Properties predicted by machine learning for materials that may not exist (not calculations)

Sr2HfSnO6 (P21/c) by ML-r²SCAN => strongest infrared line's intensity 1197 km/mol
Ag$_{3}$Y$_{3}$Sb$_{4}$ (No. 220) by ML-r²SCAN => strongest infrared line's intensity 1058 km/mol
NaHN$_{2}$O$_{4}$ (No. 43) by ML-r²SCAN => strongest infrared line's intensity 1556 km/mol
Dy$_{2}$O$_{6}$Se (No. 142) by ML-r²SCAN => strongest infrared line's intensity 1377 km/mol